This document contains no calculations or measurements, only machine-learned estimates of what each named method would give. Some random noise has been added.

The short answer is that the surrogate HSE06 binding energy (positive if they attract) (between neutral defects) for a defect pair of a Na interstitial and a Ru interstitial in cubic GaAs is 1.25 eV.
The entry for Ru on Zn's site next to interstitial W in ZnTe (F-43m) records the surrogate HSE06 binding energy (positive if they attract) (between neutral defects) as 2.2 eV.
The E_b for neutral defects (energy cost of separating the pair) obtained with surrogate HSE06 for Be on La's site next to Bi on O's site in hexagonal La2O3 (P-3m1) is 2.9 eV.
In the case of the (P$_{\mathrm{Ga}}$–Ge$_{\mathrm{Ga}}$) defect complex in beta-gallia, the binding energy (positive if they attract) (between neutral defects) from surrogate HSE06 is 0.2 eV.
